Formula, Space group, System, Method, Remark, Result
RbHgNiCl6, "C2, no. 5", -, ML-r2SCAN+U+rVV10, -, effective hole mass 9.1 mₑ
GaRuAl6(111) surface, "P4/mmm, no. 123", -, ML-DFT-r2SCAN, -, specific surface energy 1.05 J/m^2
SiAsS3, "R-3, no. 148", "neutral sulfur vacancy (V_S), S-rich", ML-r2SCAN+rVV10, -, formation enthalpy 1.88 eV
CaK2ZrO6, "R3, no. 146", -, ML-DFT-r2SCAN, -, effective hole mass 8.7 mₑ
Sc2Ti8In5S5, "I4mm, no. 107", -, ML-DFT-r2SCAN, -, modulus of rigidity (G) 52 GPa
CaTaB4(11-21) surface, "P6/mmm, no. 191", -, ML-DFT-r2SCAN, -, E_vac − E_F 3.34 eV
LaPSe4, "P-1, no. 2", at 300 K, ML-r2SCAN+rVV10, -, lattice thermal conductivity κ_pure of isotopically pure material 1.03 W m-1 K-1
W3Tc deposited on a-HfSiO4, -, -, ML-DFT-r2SCAN, a learned potential made the glass, work of separation W_sep without relaxation 1.76 J/m^2
Ca2CdUO6, "P21/c, no. 14", -, ML-DFT-r2SCAN, -, static dielectric constant ε_0 16.4
GeSi2Se6, "I-42d, no. 122", selenium vacancy (V_Se), ML-DFT-HSE06, further charges may be stable, trap level E_t − E_v (+1/0) 0.53 eV
BaPt4O9, "P321, no. 150", -, ML-DFT-HSE06, -, E_form -0.92 eV per atom
Nb6C(01-16) surface, "P-3m1, no. 164", -, ML-DFT-r2SCAN, -, specific surface energy 2.42 J/m^2
amorphous As71Sc29 oxide, -, -, an ML model of a learned potential, -, mass per unit volume 3.63 g/cm3
NaYMo3O8, P3m1, -, ML-r2SCAN+U and HSE06, -, clamped-ion dielectric permittivity ε(∞) 5.11
amorphous Si96Ta4 oxide, -, -, ML-DFT-r2SCAN, a learned potential made the glass, ΔE_form -2.92 eV per atom
a-Ti0.8Ge0.2O1.8/gallium nitride interface, -, -, ML-r2SCAN with hybrid band edges, a learned potential made the glass; this method failed a lab check, CBO (barrier for electrons) 0.88 eV